Estimated by a model fitted to DFT

hexagonal Ti(10-10)/full-Heusler Co₂FeAl(110)
functional: surrogate r2SCAN+rVV10
ideal work of separation: 4.64 J/m^2